Estimated by a model fitted to DFT

- monoclinic ZrO2 (P21/c), complex of indium substituting for zirconium and nitrogen at an oxygen site: surrogate HSE06 binding energy associated with In_Zr(-1) + N_O(+4) → In_Zr–N_O(+3) 1.44 eV
- SiC (F-43m), Cr migration by the interstitial mechanism, 3C, charge 0: ML-predicted r2SCAN kinetic barrier to long-range diffusion 3.21 eV